Machine-learning estimates, not calculations

ML-r2SCAN+rVV10 gives P6/mmm ScB2(0001) on I4/mcm KInTe2(100) (remark: this method failed a lab check: work of separation) an ideal work of separation (W_sep) of 1.8 J/m².

ML-r2SCAN+rVV10 predicts that P6/mmm SrAg5(0001) on P63/mmc Na3P(0001) (remark: this method failed a lab check: work of separation) has an ideal work of separation (W_sep) of 0.85 J/m².

ML-r2SCAN+rVV10 predicts that the monoclinic ZnWO₄(010)/rhombohedral AlF₃(011̄2) interface has an ideal work of separation (W_sep) of 0.88 J/m².

ML-r2SCAN+rVV10 predicts that the cubic Al(100)/tetragonal KAlF₄(001) interface (remark: this method failed a lab check: work of separation) has an ideal work of separation (W_sep) of 0.15 J/m².

ML-r2SCAN+rVV10 gives monazite-structured LaPO₄(010) with an Al(001) overlayer (remark: this method failed a lab check: a work of adhesion's change between two substrates) a separation work of 0.48 J/m².

ML-r2SCAN+rVV10 gives P21/m TaSe3(001) on Fm-3m Fe3Si(110) an ideal work of separation (W_sep) of 1.74 J/m².

ML-r2SCAN+rVV10 predicts that Fm-3m Ag(100) on Fd-3m Fe3O4(110) has an ideal work of separation (W_sep) of 1.3 J/m².

ML-r2SCAN+rVV10 predicts that CuAu(101) on TaN-ended Ta2N(10−11) (ε-Fe2N structure) (remark: this method has passed no lab check, and failed one on pairs that react) has a separation work of 2.52 J/m².

ML-r2SCAN+rVV10 gives the orthorhombic Ta₃N₅(001)/trigonal Tm₂O₂S(011̄1) interface an ideal work of separation (W_sep) of 1.4 J/m².

ML-r2SCAN+rVV10 gives the tetragonal HfO₂(001)/cubic BeTe(100) interface an ideal work of separation (W_sep) of 1.13 J/m².

ML-r2SCAN+rVV10 predicts that I4/mcm Ta5Si3(110) on P6/mmm FeSn(10-10) has an ideal work of separation (W_sep) of 3.63 J/m².

ML-r2SCAN+rVV10 gives P63/mmc Sr(10-10) on P63/mmc Ru(10-10) an ideal work of separation (W_sep) of 2.66 J/m².

ML-r2SCAN+rVV10 gives P3121 IrGe4(10-10) on I4/mcm CoSn2(100) an ideal work of separation (W_sep) of 1.6 J/m².

ML-r2SCAN+rVV10 gives the rhombohedral CdCN₂(011̄2)/orthorhombic Zn₂PN₃(100) interface an ideal work of separation (W_sep) of 0.84 J/m².

ML-r2SCAN+rVV10 gives the hexagonal BaNiO₃(101̄0)/cubic MgAl₂O₄(111) interface an ideal work of separation (W_sep) of 2.32 J/m².

ML-r2SCAN+rVV10 predicts that the cubic FeCo(110)/rhombohedral GaGeTe(0001) interface (remark: this method failed a lab check: work of separation) has an ideal work of separation (W_sep) of 0.92 J/m².